At the ML-DFT (r2SCAN) level, YScIr in I4mm shows an estimated band gap of 0.00 eV.
According to ML-r²SCAN+rVV10, ordered Ba1.5Ca1.5Al2Sb4 in No. 148 has an estimated band gap of 0.65 eV.
According to ML-DFT (r2SCAN), Ca6HfZr2O12 in No. 156 has an estimated band gap of 4.03 eV.
At the ML-r²SCAN+rVV10 level, C12H15PO5 in No. 4 shows an estimated band gap of 4.16 eV.
At the ML-r²SCAN+rVV10 level, NiSn2Te3 in No. 123 shows an estimated band gap of 0.00 eV.
At the ML-r²SCAN+rVV10 level, Rb6BaBr8 in No. 225 shows an estimated band gap of 4.98 eV.
According to ML-r²SCAN+U, Cs2InHfV3O12 in No. 198 has an estimated band gap of 3.80 eV.
According to ML-r²SCANh, BaSn2As2 in P2/m has an estimated band gap of 0.65 eV.
According to ML-DFT (r2SCAN), BaPtNi in No. 51 has an estimated band gap of 0.00 eV.
According to ML-DFT (r2SCAN), LaGaAl2 in Cmcm has an estimated band gap of 0.00 eV.
According to ML-r²SCAN+rVV10, Be2GaSbTe2 in No. 47 has an estimated band gap of 0.45 eV.
At the ML-DFT (r2SCAN) level, Ca2Mn2Si in No. 71 shows an estimated band gap of 0.00 eV.